{"compound": "amorphous Bi–Ge–Sb–Te (33 at.% Bi, 21 at.% Ge, 18 at.% Sb and 28 at.% Te)", "method": "ML-r²SCAN+rVV10", "remark": "a learned potential made the glass", "E [GPa]": 29.8}
{"compound": "VNi2 on β-Ga2O3(100)", "method": "ML-DFT-r2SCAN", "areal energy density of the interface [J m-2]": 1.12}